Estimated by a model fitted to DFT

- BiOBr(001)/MgMoO4(110): ML-r2SCAN+rVV10 work of separation W_sep 0.23 J/m2